{"compound": "Te2 Zn1", "space_group": "P-42_1m", "method": "ML-r2SCAN", "total infrared intensity [km/mol]": 385}
{"compound": "Sr2H8AuC5N3", "space_group": "R-3m", "method": "ML-r²SCAN+rVV10 and r²SCAN", "total infrared intensity [km/mol]": 3344}
{"compound": "Gd2CuO4", "space_group": "I4/mmm", "method": "ML-r²SCAN and HSE06", "total infrared intensity [km/mol]": 5437}
{"compound": "N6 O24 Ti17", "space_group": "P1", "method": "ML-r²SCAN+U and HSE06", "total infrared intensity [km/mol]": 48618}